{"formula": "Cs4Sr4S3O3", "sg": "P21/c", "xc": "ML-r²SCAN", "effective mass of electrons [mₑ]": 0.44}
{"formula": "triclinic C₁₄H₁₃Cl₂NO₄", "sg": "P1̄", "xc": "ML-r²SCAN+rVV10", "effective mass of electrons [mₑ]": 9.0}
{"formula": "monoclinic Sn₁₅In₁₄O₃₇", "sg": "C2/m", "xc": "ML-r²SCAN+rVV10", "effective mass of electrons [mₑ]": 0.61}
{"formula": "tetragonal In₂ZnPo₂S₂", "sg": "P4₂/m", "xc": "ML-r²SCAN+rVV10", "effective mass of electrons [mₑ]": 0.162}
{"formula": "monoclinic ZnK₂SbH", "sg": "P2₁/m", "xc": "ML-r²SCAN+rVV10", "effective mass of electrons [mₑ]": 0.68}
{"formula": "hexagonal IrBaRa₂O₆", "sg": "P6₃22", "xc": "ML-r²SCAN", "effective mass of electrons [mₑ]": 2.74}
{"formula": "triclinic Ca₃B₂O₆", "sg": "P1̄", "xc": "ML-r²SCAN", "effective mass of electrons [mₑ]": 0.62}
{"formula": "monoclinic Ti₇Cl₁₆", "sg": "P2₁/c", "xc": "ML-r²SCAN+U", "effective mass of electrons [mₑ]": 23.6}
{"formula": "PbAuBO4", "sg": "P2/c", "xc": "ML-r²SCAN", "effective mass of electrons [mₑ]": 0.97}
{"formula": "triclinic C₇H₁₀I₂N₂OSe", "sg": "P1̄", "xc": "ML-r²SCAN+rVV10", "effective mass of electrons [mₑ]": 3.1}
{"formula": "CsF", "sg": "Fm-3m", "xc": "ML-r²SCAN+rVV10", "effective mass of electrons [mₑ]": 0.45}
{"formula": "orthorhombic WCa₂BaN₄", "sg": "Pmn2₁", "xc": "ML-r²SCAN", "effective mass of electrons [mₑ]": 1.28}
{"formula": "trigonal In₄Ge₂Te₃Se₄S₃", "sg": "P3", "xc": "ML-r²SCAN", "effective mass of electrons [mₑ]": 0.258}
{"formula": "monoclinic Bi₁₀Zn₃GeO₂₀", "sg": "C2/m", "xc": "ML-r²SCAN", "effective mass of electrons [mₑ]": 0.71}
{"formula": "monoclinic GaTmSr₂O₆", "sg": "P2₁/c", "xc": "ML-r²SCAN+U", "effective mass of electrons [mₑ]": 1.36}
{"formula": "Li2Hg(GeO3)2", "sg": "C2/m", "xc": "ML-r²SCAN", "effective mass of electrons [mₑ]": 0.40}
{"formula": "Gd2Al4Co2NiOsO15", "sg": "P21/c", "xc": "ML-r²SCAN", "effective mass of electrons [mₑ]": 9.0}
{"formula": "monoclinic KHSeO₄", "sg": "P2₁/c", "xc": "ML-r²SCAN", "effective mass of electrons [mₑ]": 0.67}
{"formula": "Al2GeTe", "sg": "R-3m", "xc": "ML-r²SCAN+rVV10", "effective mass of electrons [mₑ]": 0.37}
{"formula": "monoclinic AlCdGeAs₃", "sg": "Pc", "xc": "ML-r²SCAN+rVV10", "effective mass of electrons [mₑ]": 0.097}
{"formula": "rhombohedral Sc₂S₃", "sg": "R3̄c", "xc": "ML-r²SCAN", "effective mass of electrons [mₑ]": 1.43}
{"formula": "Mg2NiNbO6", "sg": "Pmn21", "xc": "ML-r²SCAN+U", "effective mass of electrons [mₑ]": 2.22}
{"formula": "monoclinic Ag₃TiBTe₂F₁₂", "sg": "P2₁", "xc": "ML-r²SCAN+rVV10", "effective mass of electrons [mₑ]": 4.9}
{"formula": "monoclinic Sr₂GeS₃", "sg": "C2/c", "xc": "ML-r²SCAN+rVV10", "effective mass of electrons [mₑ]": 0.52}